{"formula": "hexagonal Nb4InGa5SiSnC2", "sg": "#187", "case": "(0001) face", "xc": "ML-r2SCAN", "work function [eV]": 4.54}